Surrogate-model predictions

{"formula": "baddeleyite-type hafnium oxide", "case": "K_{Hf}-Mg_{Hf} complex", "xc": "surrogate HSE06", "binding energy (positive if they attract) (Fermi level at mid-gap) [eV]": -0.79}